Machine-learning estimates for materials that may not exist:

With ML-r²SCAN + spin-orbit coupling, we obtain for Mg4ThTiO8 (C2/m) a valence spin splitting of 0.0 meV.

With ML-DFT-r2SCAN, we obtain for SmCo2P2 (I4/mmm) an interband ε2 (3 eV) of 11.

Calculations on Ca3IrGa3Ge2 (P-62m) with ML-DFT-r2SCAN yield a highest plasma frequency of 3.9 eV.

With ML-DFT-r2SCAN, we obtain for Sc4Ga2MnAg (R-3m) an elastic constant (C13) of 35 GPa.